Estimates, from a fitted model

Columns: ML-estimated Debye temperature [K]; ML-estimated Young's modulus E [GPa]
PbBMn2O6 = 377 105
Nb₆.₁₁Co₆.₈₉ [R3̄m] = 398 250
YbCo2Ge2 = 309 154
Sr2ZnAs2 = 272 71
Ni₂O₄Te = 399 126
Mg₄LaSb₁₂ = 224 64
Ta₂CrS₄ = 328 152
CdV = 315 132